# Machine-learning estimates for real and hypothetical materials (not calculations)

When a (111) slab of triclinic Mg5CuV12O36 in #2 is calculated with ML-r2SCAN meta-GGA, the ionization energy is 7.45 eV. When a (010) slab of orthorhombic La6Y6In2Cu3Ir8 in #71 is calculated with ML-r2SCAN meta-GGA, the work function is 3.07 eV. When a (11-20) slab of trigonal MnGe3Te2S3 in #156 is calculated with ML-r2SCAN meta-GGA, the ionization energy is 5.03 eV. When Ba2PuHfN4 in P4mm is calculated with ML-r2SCAN meta-GGA, the mean lattice thermal conductivity with one isotope of each element at 300 K by the Boltzmann equation in r2SCAN is 4.8 W/(m K).